crystal, space group, system, theory, remark, trap level Et − Ev (0/-) [eV]
monoclinic Be₅Cd₆Hg₆Te₁₇, P2₁, N_Te defect, ML-HSE, further charges may be stable, 0.04
rhombohedral Ba₆Ta₂WO₁₆, R3m, V_Ba defect, ML-r2SCAN with HSE06 band edges, further charges may be stable, 0.94
monoclinic ordered Mg₀.₅Cd₀.₅Se, Cm, V_Se defect, ML-r2SCAN+rVV10 with HSE06 band edges, further charges may be stable, 2.62
rhombohedral MgZrN₂, R3̄m, Li_Mg defect, ML-r2SCAN with HSE06 band edges, further charges may be stable, 0.00